ML estimates for known or invented materials

When S vacancy in TeS2 in Ama2 is calculated with ML-r2SCAN with HSE06 band edges (remark: further charges may be stable), the (0/+) charge transition level above the VBM is 0.3 eV.
We ran ML-r2SCAN with HSE06 band edges on antisite silver on the silicon sublattice (AgSi) in Ag2CdSiTe4 in I-4 (remark: further charges may be stable) and found that its (0/+) charge transition level above the VBM is 0.1 eV.
When an oxygen interstitial (O_i) in barium nickelate in P63/mmc is calculated with ML-hybrid DFT (HSE06) (remark: further charges may be stable), the (0/+) charge transition level above the VBM is 0.9 eV.
When antisite phosphorus on the gallium sublattice (PGa) in In2GaBiP4 in P1 is calculated with ML-r2SCAN+rVV10 with HSE06 band edges (remark: further charges may be stable), the (0/+) charge transition level above the VBM is 0.7 eV.
We ran ML-hybrid DFT (HSE06) on Sn on Bi's site in Sm3Au3Bi4 in I-43d (remark: further charges may be stable; 4f levels left out) and found that its (0/+) charge transition level above the VBM is 0.1 eV.
When a zirconium atom occupying a scandium lattice site (ZrSc) in ScInSe2 in R3m is calculated with ML-r2SCAN+rVV10 with HSE06 band edges (remark: further charges may be stable), the (0/+) charge transition level above the VBM is 0.3 eV.
We ran ML-hybrid DFT (HSE06) on a niobium atom occupying a zirconium lattice site (NbZr) in Zr2MoO4(AsO4)2 in Pbcn (remark: further charges may be stable) and found that its (0/+) charge transition level above the VBM is 3.6 eV.
When a molybdenum atom occupying a silicon lattice site (MoSi) in Ga2Si2O7 in P-31c is calculated with ML-hybrid DFT (HSE06) (remark: further charges may be stable), the (0/+) charge transition level above the VBM is 3.5 eV.
When antisite yttrium on the indium sublattice (YIn) in YCe2In3Se6 in C2/m is calculated with ML-r2SCAN+rVV10 with HSE06 band edges (remark: further charges may be stable), the (0/+) charge transition level above the VBM is 1.3 eV.
We ran ML-r2SCAN with HSE06 band edges on an iron atom occupying a hafnium lattice site (FeHf) in MgHf2O5 in Cmcm (remark: further charges may be stable) and found that its (0/+) charge transition level above the VBM is 1.3 eV.
When an aluminum atom occupying a magnesium lattice site (AlMg) in CaMgGe in Pnma is calculated with ML-r2SCAN with HSE06 band edges (remark: further charges may be stable), the (0/+) charge transition level above the VBM is 0.3 eV.
We ran ML-hybrid DFT (HSE06) on antisite arsenic on the cadmium sublattice (AsCd) in CdZn2Ge3As2P4 in Fdd2 (remark: further charges may be stable) and found that its (0/+) charge transition level above the VBM is 1.0 eV.